Properties predicted by machine learning:

Within ML-HSE06, F on O's site in MgCO3 (R-3c) (remark: further charges may be stable) is found to have a transition level ε(1−/0) measured from the VBM of 5.1 eV. Within ML-HSE06, N substituting for S in monoclinic K4MnAs2S8 (P2/c, no. 13) (remark: further charges may be stable) is found to have a transition level ε(1−/0) measured from the VBM of 1.3 eV. Within ML-HSE06, a Li vacancy in monoclinic Li2PO3F (C2/c, no. 15) (remark: further charges may be stable) is found to have a transition level ε(1−/0) measured from the VBM of 1.1 eV. A N interstitial in monoclinic Sc12AlGa3N16 (C2/c, no. 15) was studied in ML-HSE06 (remark: further charges may be stable), where its transition level ε(1−/0) measured from the VBM equals 1.1 eV. Within ML-r2SCAN+rVV10 with HSE06 band edges, Ag substituting for Cd in tetragonal MgCdSe2 (P-4m2, no. 115) (remark: further charges may be stable) is found to have a transition level ε(1−/0) measured from the VBM of 1.0 eV. Within ML-r2SCAN with HSE06 band edges, S on P's site in CdGeP2 (I-42d) (remark: further charges may be stable) is found to have a transition level ε(1−/0) measured from the VBM of 1.4 eV. Within ML-r2SCAN with HSE06 band edges, N substituting for S in monoclinic Ba2B4S13 (P21/c, no. 14) (remark: further charges may be stable) is found to have a transition level ε(1−/0) measured from the VBM of 1.1 eV. N substituting for Se in monoclinic In6Se7 (P21/m, no. 11) was studied in ML-HSE06 (remark: further charges may be stable), where its transition level ε(1−/0) measured from the VBM equals 0.0 eV. As vacancy in LiAlSi2As4 (I-4) was studied in ML-r2SCAN with HSE06 band edges (remark: further charges may be stable), where its transition level ε(1−/0) measured from the VBM equals 0.9 eV. Within ML-r2SCAN+rVV10 with HSE06 band edges, Mo substituting for As in orthorhombic CuAsS2 (Pnma, no. 62) (remark: further charges may be stable) is found to have a transition level ε(1−/0) measured from the VBM of 1.0 eV. Within ML-HSE06, a P interstitial in monoclinic InAl2P3 (Cc, no. 9) (remark: further charges may be stable) is found to have a transition level ε(1−/0) measured from the VBM of 1.3 eV. N on Se's site in NaCdIn3Se4S3 (Cm) was studied in ML-r2SCAN with HSE06 band edges (remark: further charges may be stable), where its transition level ε(1−/0) measured from the VBM equals 0.9 eV. A Si interstitial in orthorhombic Be7SiN6 (Pmm2, no. 25) was studied in ML-r2SCAN with HSE06 band edges (remark: further charges may be stable), where its transition level ε(1−/0) measured from the VBM equals 3.7 eV. Within ML-r2SCAN+rVV10 with HSE06 band edges, Al on Si's site in Cu2MgSiTe3S (Cm) (remark: further charges may be stable) is found to have a transition level ε(1−/0) measured from the VBM of 0.0 eV. Mo on Nb's site in CdNb2O6 (Fm-3m) was studied in ML-r2SCAN with HSE06 band edges (remark: further charges may be stable), where its transition level ε(1−/0) measured from the VBM equals 2.9 eV. A Hg-on-In antisite defect in rhombohedral HgInAsS (R3m, no. 160) was studied in ML-r2SCAN+rVV10 with HSE06 band edges (remark: further charges may be stable), where its transition level ε(1−/0) measured from the VBM equals 0.0 eV. Ti substituting for Si in orthorhombic SiB3 (Imma, no. 74) was studied in ML-r2SCAN with HSE06 band edges (remark: further charges may be stable), where its transition level ε(1−/0) measured from the VBM equals 1.7 eV. Na substituting for Ba in tetragonal Ba3InSe4Br (I4/mcm, no. 140) was studied in ML-r2SCAN+rVV10 with HSE06 band edges (remark: further charges may be stable), where its transition level ε(1−/0) measured from the VBM equals 0.7 eV. Within ML-DD-RSH-CAM, Se substituting for Br in rhombohedral FeBr3 (R-3c, no. 167) (remark: further charges may be stable) is found to have a transition level ε(1−/0) measured from the VBM of 1.9 eV. C substituting for O in tetragonal Ba2MgSi2O7 was studied in ML-HSE06 (remark: further charges may be stable), where its transition level ε(1−/0) measured from the VBM equals 3.7 eV. Within ML-HSE06, an O vacancy in orthorhombic Mg2PdO4 (Pbam, no. 55) (remark: further charges may be stable) is found to have a transition level ε(1−/0) measured from the VBM of 2.0 eV. N on Al's site in ScAl3N4 (Cm) was studied in ML-r2SCAN with HSE06 band edges (remark: further charges may be stable), where its transition level ε(1−/0) measured from the VBM equals 2.7 eV. A Mg-on-Zn antisite defect in orthorhombic Mg5Zn4O9 (Cmc21, no. 36) was studied in ML-DD-RSH-CAM (remark: further charges may be stable), where its transition level ε(1−/0) measured from the VBM equals 5.9 eV. Within ML-r2SCAN+rVV10 with HSE06 band edges, a W vacancy in tetragonal Mo3WS8 (P4/m, no. 83) (remark: further charges may be stable) is found to have a transition level ε(1−/0) measured from the VBM of 0.4 eV.